Estimated by a model fitted to DFT

We ran ML-predicted HSE06 on the nearest-neighbour configuration of the N_O substitutional defect and one Ni atom in an interstitial position in theta-Al2O3 (space group C2/m) (remark: shallow levels aren't counted) and found that its ε(+2/+1) referenced to the valence band edge is 1.46 eV. When an extra, interstitial Cu atom beside Ca in place of one Si atom in sinoite (Si2N2O) is calculated with ML-predicted HSE06, the charge-neutral pair binding energy is 5.6 eV.